Machine-learning estimates, not calculations

[estimated r2SCAN+rVV10] MoO2(100)–Ce(111) interface (remark: this method has passed no lab check, and failed one on pairs that react): W_sep = 2.93 J m⁻²
[estimated r2SCAN+rVV10] orthorhombic W2C(101)/hexagonal Tb(0001): W_sep = 4.38 J m⁻²
[estimated r2SCAN+rVV10] Pm-3m Ti3InN(111) on P63/mmc Ru(0001): W_sep = 4.98 J m⁻²
[estimated r2SCAN+rVV10] CsCl-type HoHg(100)/fcc Rh(111): W_sep = 4.38 J m⁻²
[estimated r2SCAN+rVV10] hcp Er(10-11)/trigonal MgO2H2(0001) (remark: this method failed a lab check: work of separation): W_sep = 0.83 J m⁻²
[estimated r2SCAN+rVV10] tetragonal TaP(103)/SiO2(100) (I-42d) (remark: this method failed a lab check: work of separation): W_sep = 1.73 J m⁻²
[estimated r2SCAN+rVV10] cubic AuZn(110)/tetragonal MoSi2(001): W_sep = 2.19 J m⁻²
[estimated r2SCAN+rVV10] fcc Cu(110)/cubic Ge(111) (remark: this method failed a lab check: work of separation): W_sep = 2.46 J m⁻²
[estimated r2SCAN+rVV10] CsCl-type HoHg(111)/cubic RuAl(100): W_sep = 4.1 J m⁻²
[estimated r2SCAN+rVV10] I4/mmm TaNi2(110) on I4/mmm MoSi2(101): W_sep = 4.35 J m⁻²
[estimated r2SCAN+rVV10] P63mc CdS(11-20) on I4/mmm Sr4As2O(001): W_sep = 1.17 J m⁻²
[estimated r2SCAN+rVV10] rhombohedral MoS2(0001)/hexagonal SrAgP(0001): W_sep = 0.83 J m⁻²
[estimated r2SCAN+rVV10] Fm-3m ScB12(100) on P6/mmm NbAu2(10-11): W_sep = 3.04 J m⁻²
[estimated r2SCAN+rVV10] orthorhombic SiSe2(110)/hexagonal YCuO2(11-22): W_sep = 0.53 J m⁻²
[estimated r2SCAN+rVV10] orthorhombic Rh2O3(010)/pyrochlore Gd2Sn2O7(110): W_sep = 1.3 J m⁻²
[estimated r2SCAN+rVV10] hexagonal Ti2AlC(0001)/monoclinic La2Si2O7(001) (remark: this method failed a lab check: work of separation): W_sep = 1.91 J m⁻²
[estimated r2SCAN+rVV10] fcc Rh(111)/trigonal Ti2O(01-11): W_sep = 5.12 J m⁻²
[estimated r2SCAN+rVV10] tetragonal Ni3P(110)/tetragonal La2O2Te(103) (remark: this method failed a lab check: work of separation): W_sep = 1.28 J m⁻²
[estimated r2SCAN+rVV10] L10 MnPt(101)/cubic MgSe2(100) (remark: this method failed a lab check: work of separation): W_sep = 1.49 J m⁻²
[estimated r2SCAN+rVV10] TiSi2(010) (Cmcm)/orthorhombic Mo2C(101): W_sep = 4.7 J m⁻²
[estimated r2SCAN+rVV10] P-3m1 Ta2C(10-10) on P63/mmc V2GaC(0001): W_sep = 6.13 J m⁻²
[estimated r2SCAN+rVV10] F-43m SiGe(110) on I4/mmm Dy2O2Te(103): W_sep = 1.23 J m⁻²
[estimated r2SCAN+rVV10] C15 MgCu2(100)/CsCl-type SmRh(100): W_sep = 3.56 J m⁻²
[estimated r2SCAN+rVV10] orthorhombic Y4C5(100)/orthorhombic PtGe(001): W_sep = 2.33 J m⁻²